Surrogate-model predictions

tetragonal Pb2ZrTiO6(100) [perovskite (110)]/cubic PbS(110) by ML-predicted r²SCAN+rVV10 -> interfacial work of separation 0.98 J m-2
cubic TmTl(110)/hexagonal C(0001) by ML-predicted r²SCAN+rVV10 -> interfacial work of separation 0.86 J m-2
Hf(0001)/zircon-type YVO4(110) interface by ML-predicted r²SCAN+rVV10 (remark: this method failed a lab check: a work of adhesion's change between two substrates) -> interfacial work of separation 2.6 J m-2
cubic NdB6(111)/hexagonal TaGe2(0001) by ML-predicted r²SCAN+rVV10 -> interfacial work of separation 2.29 J m-2
P63/mmc Ti(0001) on Pm-3m BaNbO3(110) by ML-predicted r²SCAN+rVV10 -> interfacial work of separation 2.98 J m-2
Fm-3m Al(110) on I-4 Zr3Te(100) by ML-predicted r²SCAN+rVV10 -> interfacial work of separation 2.74 J m-2
cubic YSe(100)/cubic InTe(110) by ML-predicted r²SCAN+rVV10 -> interfacial work of separation 1.04 J m-2
P42/mnm RuO2(110) on Pm-3m FeRh(100) by ML-predicted r²SCAN+rVV10 -> interfacial work of separation 4.23 J m-2
tetragonal MoO2(101)/tetragonal Mo5Si3(101) by ML-predicted r²SCAN+rVV10 -> interfacial work of separation 3.34 J m-2
I4/mmm VNi3(101) on I4/mmm Ba2PbO4(001) by ML-predicted r²SCAN+rVV10 (remark: this method failed a lab check: work of separation) -> interfacial work of separation 3.18 J m-2
P63/mmc Ti2GaC(0001) on Fm-3m HgF2(110) by ML-predicted r²SCAN+rVV10 (remark: this method failed a lab check: work of separation) -> interfacial work of separation 6.39 J m-2
tetragonal BaNb4O6(001)/cubic SnTe(100) by ML-predicted r²SCAN+rVV10 (remark: this method failed a lab check: work of separation) -> interfacial work of separation 0.77 J m-2